| Crystal | Symmetry | System | Functional | Remark | Result |
|---|---|---|---|---|---|
| Bi (elemental bismuth) | R-3m | isolated Al impurity | ML-r²SCAN+rVV10 | - | heat of solution from its element 0.83 eV |
| CuPN₂ (100)/ZnGa₂O₄ (100) heterojunction, lattice match 2 | - | - | ML-r²SCAN+rVV10 with HSE06 band edges | - | valence offset (film less substrate) 2.60 eV |
| interface of InₓGa₁₋ₓAs (x = 0.375) with AlAs₁₋ₓPₓ (x = 0.5) on a (001) In₀.₂₅Ga₀.₇₅As substrate | - | - | ML-HSE06 + spin-orbit coupling | this method failed a lab check | electron barrier from the first layer into the second 0.28 eV |
| Li in Cu at 400 K | - | - | ML-r2SCAN | - | free energy of segregation to grain boundaries -0.28 eV |
| BL ReO₃F | - | - | ML-r²SCAN+rVV10 | this method failed a lab check | work of separation 0.289 J/m² |
| ZnSBr₂ (100) surface | C2 | - | ML-r2SCAN | - | ionization potential 6.53 eV |
| Au₄C₃ | R-3m | N-for-C substitution, at the allowed chemical potentials that minimize its formation energy | ML-r²SCAN with HSE06 band edges | further charges may be stable | formation energy with Fermi level in mid gap 1.76 eV |
| Mo₃Ta₅C₄ | P2₁/m | neutral C-site vacancy, C-rich conditions | ML-r2SCAN | - | formation energy 1.75 eV |